Surrogate-model predictions

ML-HSE06 hybrid DFT run on α-Al2O3 [R-3c], P on Al's site next to interstitial vanadium (V, which isn't a vacancy) (remark: shallow levels aren't counted) finished: E(0/−) - E_VBM = 5.34 eV
ML-estimated HSE06 hybrid DFT run on monoclinic HfO2 [P21/c, #14], bromine-for-oxygen substitution adjacent to a calcium-for-hafnium substitution (remark: shallow levels aren't counted) finished: E(2−/3−) - E_VBM = 5.58 eV